Crystal	Space group	Functional	Result
CsTlTe	P-3m1	ML-r²SCAN and r²SCAN+rVV10	ion-clamped dielectric constant 6.5
Sr<sub>8</sub>YAlInIr<sub>2</sub>	P3m1	ML-DFT (r2SCAN)	B<sub>0</sub> 25 GPa